Estimates for ideal, clean interfaces

formula & method & remark & work of separation [J/m²] \\
\hline
film of Ni₃Sn₄ (001) (C2/m) on AuSn₄ (010) (Ccce) & ML-estimated r²SCAN+rVV10 & - & 1.21 \\
LaB₆ (111)–Cr (110) interface & ML-estimated r²SCAN+rVV10 & this method has passed no lab check, and failed one on pairs that react & 3.12 \\
Pm-3m HoHg(100) on I4/mcm Zr2Ni(101) & ML-estimated r²SCAN+rVV10 & - & 2.97 \\
film of Ni₃Sn₄ (100) (C2/m) on Cu₃TaSe₄ (100) (P-43m) & ML-estimated r²SCAN+rVV10 & this method failed a lab check: work of separation & 1.5 \\
LiF (001)–Au (111) interface & ML-estimated r²SCAN+rVV10 & this method failed a lab check: a work of adhesion's change between two substrates & 0.41 \\
film of Cu₃Al (100) (Pmmn) on ZnSb₂O₆ (101) (P4₂/mnm) & ML-estimated r²SCAN+rVV10 & this method failed a lab check: work of separation & 1.87 \\
film of PtSe₂ (0001) (P-3m1) on PtCoO₂ (01-12) (R-3m) & ML-estimated r²SCAN+rVV10 & - & 1 \\
P4/nmm ZrS(001) on P-3m1 ZrTe2(0001) & ML-estimated r²SCAN+rVV10 & - & 0.6 \\